{"formula": "ZrNi₅GeRu₂Au", "sg": "Pmn2₁, No. 31", "xc": "ML-r²SCAN", "normalized volume derivative of the magnetic moment, (V/M)(dM/dV)": 3.45}